According to ML-r²SCAN+rVV10 with HSE06 band edges, R-3m SrSn2As2(0001) on R-3m RbSmO2(0001) (remark: this method failed a lab check; 4f levels left out) has an n-type Schottky barrier of 4.2 eV.
At the ML-RPBE level, a SnTe$_{2}$Pd$_{9}$O(11$\bar{2}$0) slab in P6$_{3}$/m shows an adsorption energy of OOH calculated with the RPBE functional of 4.0 eV.
According to ML-r²SCAN+rVV10, hexagonal TiB$_{2}$(10$\bar{1}$2)/trigonal BaSb$_{2}$O$_{6}$(10$\bar{1}$1) (remark: this method failed a lab check) has a work of separation of 3.5 J/m².
According to ML-r²SCAN, amorphous Ge87La7Ti6 oxide (remark: a learned potential made the glass) has an estimated electronic gap counting tail states of 3.6 eV.